Machine-learning estimates, not calculations

When an Al atom occupying a Si site paired with interstitial Li in 3C-SiC is calculated with ML-HSE06, the binding energy with the Fermi level at the valence band's top is 0.42 eV.